# Estimates from a network trained on simulations (not simulated directly)

Formula & Method & Minimum atom–atom distance between film and substrate [Å] \\
\hline
trigonal CaI$_2$(0001) grown on tetragonal CuInSe$_2$(101) & ML-r²SCAN+rVV10 & 3.7 \\
marcasite-type CuSe$_2$(010) grown on cubic PtSn$_2$(111) & ML-r²SCAN+rVV10 & 2.6 \\